Estimates from a network trained on simulations for known or invented materials (not first-principles results)

Crystal	Space group	System	Method	Defect formation energy E<sub>form</sub> of a closely spaced antisite pair [eV]
Ca4Fe14RhAu	P-4m2	Rh and Fe on each other's sites, charge: 0	ML-r2SCAN meta-GGA	-0.3
Mg<sub>3</sub>RhB<sub>3</sub>	No. 63	Mg–Rh exchange defect, charge: 0	ML-r2SCAN meta-GGA	2.1
ordered VGe<sub>0.5</sub>Si<sub>1.5</sub>	No. 20	Ge–Si exchange defect, charge: 0	ML-r2SCAN meta-GGA	0.0
Sc<sub>6</sub>GeSi<sub>2</sub>Se<sub>3</sub>	No. 12	Ge–Se exchange defect, charge: 0	ML-r2SCAN+rVV10	0.3
TlBi(CO<sub>3</sub>)<sub>2</sub>	No. 6	Bi–C exchange defect, charge: 0	ML-r2SCAN meta-GGA	2.7
MgAg<sub>2</sub>	No. 194	Ag–Mg exchange defect, charge: 0	ML-r2SCAN meta-GGA	0.6
PbSn2O6	C2/m	Pb and Sn on each other's sites, charge: 0	ML-r2SCAN meta-GGA	0.5
L21 Ru<sub>2</sub>CrSn	-	Cr–Sn exchange defect, charge: 0	ML-r2SCAN meta-GGA	1.5
MgCoCuSn	No. 216	Sn–Cu exchange defect, charge: 0	ML-r2SCAN meta-GGA	1.0
TlInMo2O8	Pnma	Tl and In on each other's sites, charge: 0	ML-r2SCAN meta-GGA	2.2
RbGe<sub>5</sub>C<sub>4</sub>N<sub>2</sub>	No. 71	C–N exchange defect, charge: 0	ML-r2SCAN meta-GGA	1.0
Er<sub>6</sub>Tl<sub>10</sub>Si<sub>3</sub>Ni<sub>3</sub>Rh<sub>3</sub>	No. 25	Rh–Ni exchange defect, charge: 0	ML-r2SCAN meta-GGA	0.1
Ge<sub>3</sub>Tm<sub>4</sub>O<sub>12</sub>	No. 220	Ge–Tm exchange defect, charge: 0	ML-r2SCAN meta-GGA	3.4
BaZnSiAu<sub>2</sub>Se<sub>5</sub>	No. 31	Au–Zn exchange defect, charge: 0	ML-r2SCAN meta-GGA	0.8
copper(I) phosphide	No. 82	Cu–P exchange defect, charge: 0	ML-r2SCAN meta-GGA	1.7
MgIn<sub>3</sub>Ga	No. 2	Mg–Ga exchange defect, charge: 0	ML-r2SCAN meta-GGA	0.1
WNiP	No. 189	W–Ni exchange defect, charge: 0	ML-r2SCAN meta-GGA	1.4
La<sub>4</sub>AgGa	No. 216	La–Ag exchange defect, charge: 0	ML-r2SCAN meta-GGA	1.2
La<sub>2</sub>ZrW<sub>2</sub>S<sub>9</sub>O<sub>6</sub>	No. 164	W–Zr exchange defect, charge: 0	ML-r2SCAN+rVV10	2.5
Cs(IF<sub>5</sub>)<sub>2</sub>(HF<sub>2</sub>)	No. 140	F–I exchange defect, charge: 0	ML-r2SCAN meta-GGA	1.2
CaV<sub>2</sub>Cl<sub>4</sub>	No. 88	V–Ca exchange defect, charge: 0	ML-r2SCAN+U	1.8
La<sub>6</sub>Ge<sub>2</sub>SbS<sub>3</sub>	No. 12	Ge–La exchange defect, charge: 0	ML-r2SCAN+rVV10	7.2
Ni<sub>6</sub>RuZn	No. 187	Ru–Ni exchange defect, charge: 0	ML-r2SCAN meta-GGA	-0.1
BaZr<sub>4</sub>O<sub>8</sub>	No. 2	Ba–Zr exchange defect, charge: 0	ML-r2SCAN+U	3.6
Ca<sub>3</sub>Dy<sub>2</sub>H<sub>2</sub>N<sub>2</sub>	No. 164	Dy–H exchange defect, charge: 0	ML-r2SCAN meta-GGA	3.7
SrEuPd4	Pnma	Sr and Pd on each other's sites, charge: 0	ML-r2SCAN meta-GGA	2.2
Au<sub>5</sub>Cd<sub>8</sub>	No. 160	Cd–Au exchange defect, charge: 0	ML-r2SCAN meta-GGA	0.1
Ti5Mn4Au	P4/mmm	Au and Mn on each other's sites, charge: 0	ML-r2SCAN meta-GGA	0.2
Ce2Y5Ga8Pd2Au	P4/mmm	Ce and Pd on each other's sites, charge: 0	ML-r2SCAN meta-GGA	1.9
C<sub>18</sub>H<sub>22</sub>NiO<sub>14</sub>	No. 2	H–C exchange defect, charge: 0	ML-r2SCAN meta-GGA	0.7
Pr<sub>3</sub>Zn<sub>3</sub>Bi<sub>4</sub>	No. 220	Zn–Bi exchange defect, charge: 0	ML-r2SCAN+rVV10	2.3
Sc<sub>3</sub>Te<sub>4</sub>	No. 166	Sc–Te exchange defect, charge: 0	ML-r2SCAN+rVV10	6.0